Approximate values from a learned model for materials that may not exist (not calculations)

Q: What does ML-r2SCAN give for YRh on an a-HfO2 substrate (remark: a learned potential made the glass)?
A: The unrelaxed work of separation is 3.1 J/m².

Task: estimate the ML-r2SCAN result for osmium on an a-HfSiO4 substrate (remark: a learned potential made the glass).
Answer: unrelaxed work of separation 1.1 J/m²

Task: estimate the ML-r2SCAN result for crystalline TaAlN2 on an a-Al2O3 substrate, with 4.5 interfacial O atoms per nm² (remark: a learned potential made the glass).
Answer: unrelaxed work of separation 4.5 J/m²

Q: What does ML-r2SCAN give for NbCd on amorphous ZrO2 (remark: a learned potential made the glass)?
A: The unrelaxed work of separation is 0.9 J/m².

Q: What does ML-r2SCAN give for crystalline Zr3AlC4 on an a-HfSiO4 substrate, with 2 interfacial O atoms per nm² (remark: a learned potential made the glass)?
A: The unrelaxed work of separation is 2.4 J/m².

Task: estimate the ML-r2SCAN result for largely disordered La3Zr on an a-HfO2 substrate, with 2 interfacial O atoms per nm² (remark: a learned potential made the glass).
Answer: unrelaxed work of separation 3.7 J/m²

Q: What does ML-r2SCAN give for AuCu on an a-HfO2 substrate (remark: a learned potential made the glass)?
A: The unrelaxed work of separation is 0.9 J/m².

Q: What does ML-r2SCAN give for CrCu on an a-ZrO2 substrate (remark: a learned potential made the glass)?
A: The unrelaxed work of separation is 1.7 J/m².

Task: estimate the ML-r2SCAN result for In3La on an a-SiO2 substrate (remark: a learned potential made the glass).
Answer: unrelaxed work of separation 1.0 J/m²

Q: What does ML-r2SCAN give for Al3Ba on amorphous ZrO2 (remark: a learned potential made the glass)?
A: The unrelaxed work of separation is 1.8 J/m².

Q: What does ML-r2SCAN give for NbV on amorphous Al2O3 (remark: a learned potential made the glass)?
A: The unrelaxed work of separation is 3.0 J/m².

Task: estimate the ML-r2SCAN result for crystalline TaVN2 on an a-HfSiO4 substrate, with 7 interfacial O atoms per nm² (remark: a learned potential made the glass).
Answer: unrelaxed work of separation 2.6 J/m²

Q: What does ML-r2SCAN give for CdPb on amorphous Al2O3 with 2 O/nm² between them (remark: a learned potential made the glass)?
A: The unrelaxed work of separation is 1.6 J/m².

Task: estimate the ML-r2SCAN result for Pb3Rh on an a-Al2O3 substrate (remark: a learned potential made the glass).
Answer: unrelaxed work of separation 0.2 J/m²

Task: estimate the ML-r2SCAN result for Bi3Mg on an a-HfO2 substrate (remark: a learned potential made the glass).
Answer: unrelaxed work of separation 1.2 J/m²

Task: estimate the ML-r2SCAN result for Tc3Ru on an a-HfO2 substrate (remark: a learned potential made the glass).
Answer: unrelaxed work of separation 2.5 J/m²

Task: estimate the ML-r2SCAN result for VTa on amorphous SiO2 (remark: a learned potential made the glass).
Answer: unrelaxed work of separation 2.6 J/m²

Task: estimate the ML-r2SCAN result for TiRe on an a-ZrO2 substrate (remark: a learned potential made the glass).
Answer: unrelaxed work of separation 4.0 J/m²

Task: estimate the ML-r2SCAN result for largely disordered Zn3Mn on an a-Al2O3 substrate, with 7 interfacial O atoms per nm² (remark: a learned potential made the glass).
Answer: unrelaxed work of separation 2.6 J/m²

Q: What does ML-r2SCAN give for Ru3Ag on amorphous Al2O3 (remark: a learned potential made the glass)?
A: The unrelaxed work of separation is 0.9 J/m².

Task: estimate the ML-r2SCAN result for Ag3Al on amorphous ZrO2 (remark: a learned potential made the glass).
Answer: unrelaxed work of separation 1.2 J/m²

Task: estimate the ML-r2SCAN result for largely disordered La3Ru on an a-HfO2 substrate (remark: a learned potential made the glass).
Answer: unrelaxed work of separation 3.5 J/m²

Q: What does ML-r2SCAN give for Au3Nb on an a-HfSiO4 substrate, with 2 interfacial O atoms per nm² (remark: a learned potential made the glass)?
A: The unrelaxed work of separation is 1.1 J/m².

Task: estimate the ML-r2SCAN result for crystalline IrNb on an a-HfO2 substrate (remark: a learned potential made the glass).
Answer: unrelaxed work of separation 3.8 J/m²

Task: estimate the ML-r2SCAN result for RhW on an a-HfSiO4 substrate (remark: a learned potential made the glass).
Answer: unrelaxed work of separation 1.2 J/m²

Q: What does ML-r2SCAN give for Fe3Os on an a-ZrO2 substrate (remark: a learned potential made the glass)?
A: The unrelaxed work of separation is 2.4 J/m².

Q: What does ML-r2SCAN give for crystalline Mo3AlN4 on amorphous ZrO2 (remark: a learned potential made the glass)?
A: The unrelaxed work of separation is 2.5 J/m².

Task: estimate the ML-r2SCAN result for CoCr on an a-Al2O3 substrate, with 7 interfacial O atoms per nm² (remark: a learned potential made the glass).
Answer: unrelaxed work of separation 1.8 J/m²

Task: estimate the ML-r2SCAN result for PtTi on an a-Al2O3 substrate (remark: a learned potential made the glass).
Answer: unrelaxed work of separation 2.7 J/m²

Q: What does ML-r2SCAN give for crystalline Mo3TaC4 on amorphous ZrO2 (remark: a learned potential made the glass)?
A: The unrelaxed work of separation is 1.6 J/m².

Q: What does ML-r2SCAN give for crystalline Ta3AlN4 on an a-ZrO2 substrate (remark: a learned potential made the glass)?
A: The unrelaxed work of separation is 2.3 J/m².

Task: estimate the ML-r2SCAN result for crystalline HfW on an a-SiO2 substrate (remark: a learned potential made the glass).
Answer: unrelaxed work of separation 3.2 J/m²